A fitted model's guesses for possibly hypothetical materials (not first-principles results):

amorphous W-Ni-Mo (33 at.% Ni and 22 at.% Mo, balance W)
functional: ML-DFT (r2SCAN)
remark: a learned potential made the glass
per-atom formation energy: 0.26 eV atom⁻¹

amorphous Ni59Al41 oxide
functional: ML-r2SCAN+rVV10
remark: a learned potential made the glass
per-atom formation energy: -2.36 eV atom⁻¹

amorphous zinc boron oxide (B/(Zn+B) = 0.34)
functional: ML-r2SCAN+rVV10
remark: a learned potential made the glass
per-atom formation energy: -1.96 eV atom⁻¹

amorphous Sb-Te-S (31 at.% Te and 30 at.% S, balance Sb)
functional: ML-r2SCAN+rVV10
remark: a learned potential made the glass
per-atom formation energy: -0.11 eV atom⁻¹

amorphous Se-Pb-Ge-Y (26 at.% Pb, 25 at.% Ge and 13 at.% Y, balance Se)
functional: ML-r2SCAN+rVV10
remark: a learned potential made the glass
per-atom formation energy: -0.55 eV atom⁻¹

amorphous La-Co-Nb (25 at.% Co and 10 at.% Nb, balance La)
functional: ML-DFT (r2SCAN)
remark: a learned potential made the glass
per-atom formation energy: 0.08 eV atom⁻¹

amorphous Sn50Ge28Ga22 oxide
functional: ML-r2SCAN+rVV10
remark: a learned potential made the glass
per-atom formation energy: -1.76 eV atom⁻¹

amorphous S-Si-Te (33 at.% Si and 8 at.% Te, balance S)
functional: ML-r2SCAN+rVV10
remark: a learned potential made the glass
per-atom formation energy: -0.54 eV atom⁻¹

amorphous Si40Ge37Fe14P9 oxide
functional: ML-r2SCAN+rVV10
remark: a learned potential made the glass
per-atom formation energy: -2.34 eV atom⁻¹

amorphous Zr47Al45Si8 oxide
functional: ML-r2SCAN+rVV10
remark: a learned potential made the glass
per-atom formation energy: -3.41 eV atom⁻¹

amorphous Cu-N (49 at.% N, balance Cu)
functional: ML-DFT (r2SCAN)
remark: a learned potential made the glass
per-atom formation energy: 0.39 eV atom⁻¹

amorphous Ge-Si-O (cation ratio Ge:Si = 89:11)
functional: ML-r2SCAN+rVV10
remark: a learned potential made the glass
per-atom formation energy: -1.85 eV atom⁻¹

amorphous zirconium lanthanum oxide (La/(Zr+La) = 0.43)
functional: ML-r2SCAN+rVV10
remark: a learned potential made the glass
per-atom formation energy: -3.73 eV atom⁻¹

amorphous aluminum magnesium phosphorus silicon oxide (Mg/(Al+Mg+P+Si) = 0.32, P/(Al+Mg+P+Si) = 0.17, Si/(Al+Mg+P+Si) = 0.15)
functional: ML-r2SCAN+rVV10
remark: a learned potential made the glass
per-atom formation energy: -2.99 eV atom⁻¹

amorphous S-Sn (23 at.% Sn, balance S)
functional: ML-r2SCAN+rVV10
remark: a learned potential made the glass
per-atom formation energy: -0.17 eV atom⁻¹

amorphous Si-Te-O (cation ratio Si:Te = 58:42)
functional: ML-r2SCAN+rVV10
remark: a learned potential made the glass
per-atom formation energy: -2.15 eV atom⁻¹

amorphous S-Se-Si (14 at.% Se and 11 at.% Si, balance S)
functional: ML-r2SCAN+rVV10
remark: a learned potential made the glass
per-atom formation energy: -0.12 eV atom⁻¹

amorphous Mo63Fe37
functional: ML-DFT (r2SCAN)
remark: a learned potential made the glass
per-atom formation energy: 0.32 eV atom⁻¹

amorphous SiBLaON (20.2 at.% Si, 17.4 at.% B, 2.8 at.% La, 36.9 at.% O and 22.6 at.% N)
functional: ML-r2SCAN+rVV10
remark: a learned potential made the glass
per-atom formation energy: -2.10 eV atom⁻¹

amorphous Hf-Ti-Si-O (cation ratio Hf:Ti:Si = 57:29:14)
functional: ML-r2SCAN+rVV10
remark: a learned potential made the glass
per-atom formation energy: -3.49 eV atom⁻¹

amorphous aluminum titanium germanium tellurium oxide (Ti/(Al+Ti+Ge+Te) = 0.26, Ge/(Al+Ti+Ge+Te) = 0.25, Te/(Al+Ti+Ge+Te) = 0.09)
functional: ML-r2SCAN+rVV10
remark: a learned potential made the glass
per-atom formation energy: -2.63 eV atom⁻¹

amorphous Cu53Zr34Au10Si3
functional: ML-DFT (r2SCAN)
remark: a learned potential made the glass
per-atom formation energy: -0.17 eV atom⁻¹

amorphous Al76Hf17Zr7 oxide
functional: ML-r2SCAN+rVV10
remark: a learned potential made the glass
per-atom formation energy: -3.35 eV atom⁻¹

amorphous Al-Sc-Lu-O (cation ratio Al:Sc:Lu = 45:37:18)
functional: ML-r2SCAN+rVV10
remark: a learned potential made the glass
per-atom formation energy: -3.54 eV atom⁻¹